Estimates, from a fitted model

# ML-estimated conduction-band effective mass [m₀]; ML-estimated enthalpy of formation [eV/atom]; ML-estimated hardness [gigapascals]; ML-estimated linear thermal expansion coefficient [10⁻⁶/K]
Sn3.6Si0.4P2.65, 0.203 -0.14 3.08 13.4